Surrogate-model predictions for materials that may not exist

- Ni6O7 in R-3, #148: ML-r²SCAN volume per atom 9.32 Å3/atom
- CdPIrOs4Cl7 in I41/amd, #141: ML-r²SCAN+rVV10 volume per atom 22.1 Å3/atom